Machine-learning estimates, not calculations

surrogate HSE06 run on monoclinic HfO2 [P21/c], Ca at a Hf site paired with P replacing an O atom finished: complex binding energy, Ca_Hf(-2) + P_O(+5) → Ca_Hf–P_O(+3) = 3.15 eV
estimated HSE06 run on anatase (TiO2), O at a Ti site beside Ca at a Ti site finished: defect-pair binding energy for Ca_Ti(-2) + O_Ti(0) → Ca_Ti–O_Ti(-2) = 0.82 eV
estimated HSE06 run on zinc-blende GaAs, B_Ga-C_Ga complex finished: binding energy (positive if they attract) (Fermi level at mid-gap) = -0.07 eV
ML-estimated HSE06 run on diamond (C), nearest-neighbour pair of Br at a site normally held by C and an interstitial Ni atom finished: defect-pair binding energy for Br_C(+2) + Ni_i(+1) → Br_C–Ni_i(+3) = -0.71 eV
surrogate HSE06 run on diamond-cubic Ge, interstitial Na atom and one P atom in place of a host Ge atom side by side finished: binding energy associated with P_Ge(+1) + Na_i(+1) + 2 e⁻ → P_Ge–Na_i(0) = 0.09 eV
surrogate HSE06 run on h-BN [P63/mmc], complex of Ga at a site normally held by B and B occupying one N site at nearest-neighbour separation finished: binding energy (positive if they attract) (B_N(0) + Ga_B(0) → B_N–Ga_B(0)) = 0.66 eV
estimated HSE06 run on B4 ZnO, I_O-Li_i pair finished: binding energy (positive if they attract) (between neutral defects) = -0.27 eV
surrogate HSE06 run on α-SnO [P4/nmm], 1NN complex of Hf on the Sn sublattice with a single W atom replacing Sn finished: defect-pair binding energy for Hf_Sn(0) + W_Sn(0) → Hf_Sn–W_Sn(0) = 0.09 eV
surrogate HSE06 run on β-Ga2O3, nearest-neighbour pair of I substituting for O and the O_i defect finished: fixed-charge binding energy for I_O(+2) + O_i(+1) → I_O–O_i(+3) = 0.12 eV
ML-HSE06 run on bixbyite In2O3, Ca on In's site next to interstitial Mn finished: binding energy (positive if they attract) (between neutral defects) = 2.69 eV
ML-estimated HSE06 run on α-quartz SiO2, one O atom in an interstitial position adjacent to the K interstitial finished: binding energy (positive if they attract) (Fermi level at the conduction band's bottom) = 0.6 eV
estimated HSE06 run on monoclinic ZrO2, Mg_Zr substitution paired with substitutional sulfur on the oxygen sublattice finished: binding energy of the -2 complex = 0.76 eV
ML-HSE06 run on zinc-blende AlAs [F-43m], substitutional Zn on the Al site in the first coordination shell of Ga substituting for Al finished: binding energy for all-neutral constituents = -0.01 eV
ML-HSE06 run on silicon, substitutional Ag on the Si sublattice next to a Si vacancy finished: association energy for Ag_Si(0) + v_Si(-1) → Ag_Si–v_Si(-1) = 3.33 eV
ML-predicted HSE06 run on Hf0.5Zr0.5O2 in hafnia's polar orthorhombic form, with Hf and Zr in alternate (001) planes, Mg occupying one Hf site as a nearest neighbour of H at an interstitial site finished: association energy for Mg_Hf(-2) + H_i(+1) → Mg_Hf–H_i(-1) = 0.85 eV
estimated HSE06 run on 2H-AlN, As on Al's site next to a vacancy of Al finished: binding energy (positive if they attract) (As_Al(+2) + v_Al(-1) → As_Al–v_Al(+1)) = 1.92 eV
ML-HSE06 run on zinc-blende SiGe, Sn at a site normally held by Si next to the F interstitial, an ordered alloy finished: binding energy (positive if they attract) (Sn_Si(0) + F_i(+1) → Sn_Si–F_i(+1)) = -0.01 eV
ML-HSE06 run on rutile SnO2 [P42/mnm], Ca replacing a Sn atom paired with F replacing an O atom finished: binding energy of the pair in charge state -1 = 1.49 eV
estimated HSE06 run on wurtzite GaN, Br on N's site next to In on Ga's site finished: pair binding energy (Br_N(+2) + In_Ga(0) → Br_N–In_Ga(+2)) = -0.09 eV
ML-estimated HSE06 run on rock-salt MgO, Be atom at an interstitial site beside substitutional B on the Mg sublattice finished: binding energy (positive if they attract) (B_Mg(+1) + Be_i(+2) → B_Mg–Be_i(+3)) = 0.55 eV
surrogate HSE06 run on beta-Si3N4 [P63/m], magnesium in place of one silicon atom next to a beryllium atom at an interstitial site finished: binding energy (positive if they attract) (Mg_Si(-1) + Be_i(+2) → Mg_Si–Be_i(+1)) = 2.23 eV
ML-estimated HSE06 run on zinc-blende CdTe [F-43m], first-neighbour pair formed by K at an interstitial site and O substituting for Te finished: binding energy (positive if they attract) (O_Te(0) + K_i(+1) → O_Te–K_i(+1)) = 0.21 eV
surrogate HSE06 run on sphalerite ZnSe, Ga_Zn substitutional defect adjacent to Lu substituting for Zn finished: binding energy with pair and constituents neutral = 0.5 eV
surrogate HSE06 run on antiferrodistortive SrTiO3, Ta occupying one Ti site paired with the Zn_Sr substitutional defect at nearest-neighbour distance finished: defect-pair binding energy for Ta_Ti(+1) + Zn_Sr(+1) → Ta_Ti–Zn_Sr(+2) = 0.03 eV
ML-estimated HSE06 run on HfSiO4 [I41/amd], nearest-neighbour configuration of Ga on the Hf sublattice and an extra Cl atom between lattice sites finished: binding energy (positive if they attract) (between neutral defects) = 4.13 eV
surrogate HSE06 run on sinoite (Si2N2O), Be in place of one Si atom next to substitutional Mo on the Si sublattice finished: binding energy (positive if they attract) (Fermi level at the conduction band's bottom) = -1.48 eV
estimated HSE06 run on α-Al2O3, Cl_O substitutional defect with substitutional P on the Al site as its nearest neighbour finished: pair binding energy for a Fermi level at mid-gap = -0.51 eV
surrogate HSE06 run on crystalline InGaZnO4, with Ga and Zn ordered in rows, nearest-neighbor pair of a K_i interstitial and phosphorus at a gallium site finished: binding energy (positive if they attract) (between neutral defects) = 0.28 eV
ML-estimated HSE06 run on zinc-blende GaP, vacancy of P next to interstitial F finished: pair binding energy for a Fermi level at the conduction band's bottom = 0.51 eV
ML-predicted HSE06 run on 3C-SiC, H_i defect as a nearest neighbour of the Ge-on-Si substitution finished: binding energy (positive if they attract) (Fermi level at the valence band's top) = 0.13 eV